# Machine-learning estimates (not calculations)

At the ML-r2SCAN level, amorphous Co-Ti-W (15 at.% Ti and 12 at.% W, balance Co) (remark: a learned potential made the glass) shows a formation energy of 0.07 eV atom⁻¹.
At the ML-HSE06 level, LiSr2B5O10 (#4) shows a predicted energy band gap of 6.96 eV.
According to ML-HSE06, CaTi3Al4As7 (P4/nmm) has a predicted energy band gap of 0.00 eV.
According to ML-HSE06 with spin–orbit coupling, the Ge0.90625Si0.09375/Ga0.75In0.25As heterojunction, pseudomorphic on Si(001) (remark: this method failed a lab check) has a valence band discontinuity ΔE_v (positive if higher in Si0.09375Ge0.90625) of 0.38 eV.
At the ML-r2SCAN level, YAu2Sn (Fm-3m) shows a B_0 of 100 GPa.
According to ML-HSE06 with spin–orbit coupling, the Al0.125In0.875As/In0.125Al0.5Ga0.375Sb heterojunction, pseudomorphic on InP(001) (remark: this method failed a lab check) has a conduction band discontinuity ΔE_c (positive if higher in In0.125Al0.5Ga0.375Sb) of 0.90 eV.
At the ML-r2SCAN level, CuZnP (#156) shows a predicted energy band gap of 0.00 eV.
At the ML-r2SCAN level, B/V site exchange in VB (#225) (charge: 0) shows an antisite pair formation energy (nearby sites) of 9.89 eV.
At the ML-r2SCAN level, the (001) surface of K12PdTi11S30 (P1) shows an ionization energy of 4.58 eV.
According to ML-r²SCAN+rVV10, amorphous S-Mg-Se-Te (25 at.% Mg, 22 at.% Se and 13 at.% Te, balance S) (remark: a learned potential made the glass) has a density (d) of 3.61 g/cm^3.
At the ML-r²SCAN+rVV10 with HSE06 band edges level, Sb replacing Te (Sb_Te) in BiInTeS2 (#11) (in the growth environment that most promotes this defect) (remark: further charges may be stable) shows an energy of defect formation with the Fermi level at the gap centre of 0.72 eV.
According to ML-r²SCAN+rVV10, ThS (#225) has a B_0 of 130 GPa.
According to ML-r2SCAN, the (0001) surface of Ca3Ni5 (P63/mmc) has a specific surface energy of 0.92 J m⁻².
At the ML-r2SCAN level, a Na2Ga3Ni8Sn2Te3(110) slab (#225) shows a vacuum work function of 3.97 eV.
At the ML-r2SCAN level, amorphous IGZO (Zn:In:Ga = 36:34:30) (remark: a learned potential made the glass) shows a static relative permittivity of 13.8.
According to ML-r2SCAN, Li5TcN4 (#59) has a B_0 of 73 GPa.
At the ML-r2SCAN level, Ru/W site exchange in WRu7 (#187) (charge: 0) shows an antisite pair formation energy (nearby sites) of -0.20 eV.
According to an ML model of the study of a defect (r²SCAN, against HSE06's band edges, with one trapped carrier's self-interaction removed), P replacing Si (P_Si) in Mg2SiO4 (#74) (remark: further charges may be stable) has a ΔH_f of the defect at E_F = E_VBM + E_g/2 in its most favorable growth limit of 0.90 eV.
At the ML-r²SCAN+U and HSE06 level, Ba3Ca2O5 (P4) shows an ion-clamped dielectric constant of 3.63.
At the ML-HSE06 with spin–orbit coupling level, the Cd0.9375Zn0.0625Te/Hg0.25Zn0.0625Cd0.6875Te heterojunction, pseudomorphic on CdTe(001) (remark: this method failed a lab check) shows a conduction band discontinuity ΔE_c (positive if higher in Hg0.25Zn0.0625Cd0.6875Te) of -0.32 eV.
At the ML-r2SCAN level, a dilute Zn solute in Zr (P63/mmc) shows a dissolution energy from the elemental solute of -0.14 eV.
According to ML-r²SCAN+D3, amorphous Te-Se-Si-Ge (30 at.% Se, 19 at.% Si and 18 at.% Ge, balance Te) (remark: a learned potential made the glass) has a predicted E_gap (excl. tail states) of 1.39 eV.
At the ML-r²SCAN+rVV10 with HSE06 band edges level, single-layer BiOCl on a TiN(110) electrode (remark: this method failed a lab check) shows a φ_Bn of -0.41 eV.
At the ML-r2SCAN level, Rb4Cr2MoSO14 (#14) shows a predicted energy band gap of 2.96 eV.